crystal, symmetry, system, method, remark, result
triclinic Ba2ZrS4 (barium zirconium sulfide), P1, cobalt-on-zirconium substitution, ML-DD-RSH-CAM, further charges may be stable, (1-/0) defect level above the top of the valence band 0.6 eV
tetragonal intermetallic MgNi15Al4, I-4, -, ML-r²SCAN, -, shear modulus μ 88 GPa
hexagonal Cs2Fe2As2O, P63/mmc, -, ML-r2SCAN+rVV10, -, shear modulus μ 20 GPa
hexagonal Mg2NiAs2 (magnesium nickel arsenide), P63/mmc, -, ML-r²SCAN, -, E_form -0.5 eV/atom
CaPb on amorphous Al2O3, -, -, ML-r²SCAN, a learned potential made the glass, ideal work of separation with unrelaxed surfaces 1.8 J m-2
BL BiPSi3, -, -, ML-r2SCAN+rVV10, this method failed a lab check, W_sep 0.34 J m-2
"junction between LaScxIn1−xO3 (x = 0.75) and LaGaxIn1−xO3 (x = 0.5), strained to LaAl0.75Lu0.25O3 (001)", -, -, an ML model of a dielectric-dependent hybrid + spin-orbit coupling, this method failed a lab check, VBM of the first layer relative to the second layer 0.1 eV
monoclinic Au3Ga3Te4Se2, C2, selenium vacancy, ML-DD-RSH-CAM, further charges may be stable, (1-/0) defect level above the top of the valence band 1.1 eV
crystalline Ni3Al on amorphous Al2O3 with 2 O/nm² between them, -, -, ML-r²SCAN, a learned potential made the glass, ideal work of separation with unrelaxed surfaces 2.0 J m-2
orthorhombic Sr3Zn2O5 (strontium zinc oxide), Cmcm, -, ML-r²SCAN, -, estimated bandgap energy 2.1 eV
monoclinic HfGeS4, C2/m, hafnium-on-germanium antisite, ML-HSE, further charges may be stable, (1-/0) defect level above the top of the valence band 1.8 eV
ErSiBO5, C2/c, -, ML-DD-RSH-CAM with spin-orbit coupling, 4f levels left out, estimated bandgap energy 9.4 eV
Hf(10-10) (P63/mmc)/MgO(100) (Fm-3m), -, -, ML-r2SCAN+rVV10, this method failed a lab check, ideal work of separation 1.3 J m-2
monolayer HfS2 contacted by AuIn2(111), -, -, ML-r2SCAN+rVV10 with HSE06 band edges, this method failed a lab check, n-type SBH 0.3 eV
In(SeO3)(OH), P-1, interstitial H, ML-r2SCAN with HSE06 band edges, further charges may be stable, (0/1+) defect level above the top of the valence band 3.3 eV
GaSb/In0.625Al0.375As0.75Sb0.25 on GaAs(001), -, -, ML-HSE06 + spin-orbit coupling, this method failed a lab check, VBM of the first layer relative to the second layer 0.7 eV
triclinic Mg2Bi2Se2O3, P1, -, ML-r²SCAN, -, shear modulus μ 24 GPa
hexagonal Rb4La3BiO8 (rubidium lanthanum bismuth oxide), P63/mmc, -, ML-HSE, -, E_form -2.3 eV/atom
monoclinic PtTiS4 (platinum titanium sulfide), C2/m, -, ML-r2SCAN+rVV10, without LO-TO splitting, highest phonon wavenumber at q = 0 (without LO–TO splitting) 382 cm-1
amorphous N0.79Mo0.12Ta0.09, -, -, ML-r²SCAN, a learned potential made the glass, density ρ 5.9 g/cc
orthorhombic CaNb2N4 (calcium niobium nitride), Pnma, (100) facet, ML-r²SCAN, -, surface energy σ 1.2 J m-2
triclinic intermetallic Ca2ScTi4Ru4, P1, -, ML-r²SCAN, -, shear modulus μ 37 GPa
tetragonal BaMoS4 (barium molybdenum sulfide), I41/a, "(101) facet, from the bulk band edges", ML-HSE, -, VBM depth below vacuum 6.0 eV
hexagonal Y2Si2B, P-6m2, -, ML-r²SCAN, -, E_form -0.7 eV/atom